Properties predicted by machine learning for real and hypothetical materials (not simulated directly):

formula	space group	case	method	remark	result
Ir5Ta	P4/mmm	(111) slab	ML-r2SCAN	-	r²SCAN ΔE_ads(S) -2.75 eV
lanthanum orthoantimonate (LaSbO4)	P2_1/c	-	ML-HSE06	-	electronic part of the relative permittivity (εel) 3.75
Bi2Hg2Cd12ThLi4Te15	P4	-	ML-r2SCAN+rVV10	-	G-modulus 13.2 GPa
amorphous As42Ge12Ga24S22	-	-	ML-HSE06	a learned potential made the glass	predicted band gap (tail states excluded) 1.99 eV
amorphous As32Si6Se62	-	-	ML-r2SCAN+D3	a learned potential made the glass	per-atom formation energy -0.09 eV per atom
amorphous Zr58Sc17Hf16Ti9 oxide	-	-	ML-r2SCAN	a learned potential made the glass	ε(0) 22.9
(Be,Pa)Ox-inserted amorphous SiO2/HfO2 (inserted cations: 50% Be, 50% Pa)	-	-	ML-r2SCAN	a learned potential made the glass; this method failed a lab check; the HfO2 is largely crystalline	ΔVt -0.064 V
SiNb2O7	Pnna	-	ML-r2SCAN+rVV10	-	predicted band-gap energy 3.01 eV
Be2PH	Pm	-	ML-r2SCAN	-	predicted band-gap energy 2.03 eV
CdBi4Te7	P-3m1	-	ML-r2SCAN	-	G-modulus 14.8 GPa
amorphous 57SiO2-43TiO2 (mol%)	-	-	ML-r2SCAN+rVV10	a learned potential made the glass	volumetric mass density 2.74 g cm⁻³
AlGa2Zn3	P6_3/mmc	neutral vacancy on the Zn sublattice (V_Zn), zinc-rich environment	ML-r2SCAN	-	E_f 0.00 eV